Hf2N (space group Fd-3m)
functional: ML-DFT (r2SCAN)
visible light transmittance of a 10 nm film: 26.2 %

NaBiO2 (space group Pnnm)
functional: ML-DFT (r2SCAN)
estimated lowest direct energy gap with spin–orbit effects: 2.28 eV

Sc6NiBi2 (space group P-62m)
functional: ML-r2SCAN+rVV10
Debye temp.: 306 K

AcHCl2 (space group P63/mmc)
functional: ML-r2SCAN shifted to the HSE06 gap+SOC
n_c(589 nm): 1.88

ScSnAs (space group Pmn21)
functional: ML-DFT (r2SCAN)
width of the hyperbolic frequency range: 0.060 eV

CdIn4P4Se (space group R3m), cadmium-site zirconium
functional: ML-r2SCAN+rVV10 with HSE06 band edges
remark: further charges may be stable
(0/-) defect level below the bottom of the conduction band: 0.01 eV

Ca3GeTe4 (space group P4/mmm)
functional: ML-r2SCAN+rVV10
net magnetic moment μ: 0.000 Bohr magnetons per atom

Zn3AgIr12Au5Br15 (space group P63mc)
functional: ML-DFT (r2SCAN)
V/N: 24.2 Å3/atom